Estimates for ideal, clean interfaces

- SrAg5(0001) [P6/mmm]/Ni3Ge(111) [Pm-3m]: ML-r2SCAN+rVV10 work of separation per unit area 2.48 J/m²